Approximate values: calculated results with some random noise added.

Modelling a zirconium substitutional on gallium next to a nitrogen substitutional on oxygen (ZrGa–NO) in monoclinic Ga₂O₃ with approximate HSE06, one finds that the charge-state transition level (0/+) referenced to the VBM is about 1.54 eV.
Here the charge-state transition level (+/2+) referenced to the VBM for antimony on a lattice site next to phosphorus on a lattice site (SbSi–PSi) in diamond cubic Si (Fd3̄m) is given by approximate HSE06 as about 0.54 eV.
If approximate HSE06 is used for a fluorine interstitial defect next to a lanthanum substitutional on zirconium (Fᵢ–La_{Zr}) in monoclinic ZrO₂ (remark: La_Zr–F_i(+1) can rearrange into a lower defect; the host may rearrange around La_Zr–F_i(+1); a lower state of La_Zr–F_i(+1) may be missing; the host may rearrange around La_Zr–F_i(0)), the resulting charge-state transition level (0/+) referenced to the VBM is about 0.61 eV.
What does approximate HSE06 give for the charge-state transition level (2-/+) referenced to the VBM of Al on Ga's site next to a vacancy of Zn in InGaZnO4 (P2/m, an ordered alloy) (remark: the host may rearrange around Al_Ga–v_Zn(+1); a lower state of Al_Ga–v_Zn(+1) may be missing; Al_Ga–v_Zn can rearrange into a lower defect)? about 1.18 eV.
The predicted charge-state transition level (0/+) referenced to the VBM for N on O's site next to a vacancy of O in cubic Sc2O3 (Ia-3), using approximate HSE06, is 3.40 eV.
Next is a tantalum substitutional on hafnium next to a scandium substitutional on hafnium (TaHf–ScHf) in polar orthorhombic HfO₂ (Pca2₁), where approximate HSE06 puts the charge-state transition level (2-/-) referenced to the VBM at 5.3 eV.
For an oxygen interstitial defect next to a carbon substitutional on silicon (Oᵢ–C_{Si}) in beta-Si₃N₄ (remark: C_Si–O_i(0) can rearrange into a lower defect; C_Si–O_i can rearrange into a lower defect), approximate r²SCAN gives the charge-state transition level (2-/0) referenced to the VBM as 1.4 eV.
Turning to Ge on Si's site in alpha-quartz SiO2 (P3221), the approximate HSE06 acceptor ionization energy (-/0) amounts to 7.5 eV.
The charge-state transition level (2-/0) referenced to the VBM obtained with approximate r²SCAN for a nitrogen substitutional on oxygen next to a nitrogen substitutional on oxygen (NO–NO) in theta-Al₂O₃ is about 2.83 eV.
Using approximate PBE0, we find that the charge-state transition level (2+/3+) referenced to the VBM for an oxygen divacancy (VO–VO) in hexagonal La₂O₃ is 4.0 eV.
Property: charge-state transition level (+/2+) referenced to the VBM; system: an oxygen vacancy next to an aluminum substitutional on hafnium (VO–AlHf) in polar orthorhombic HfO₂ (Pca2₁); approximate HSE06 value: 0.08 eV.
Note on a sulfur substitutional on phosphorus next to a phosphorus antisite on the indium site (SP–PIn) in cubic InP (F4̄3m) (remark: at or just beyond a band edge in HSE06): charge-state transition level (+/2+) referenced to the VBM with approximate r²SCAN is -0.4 eV.
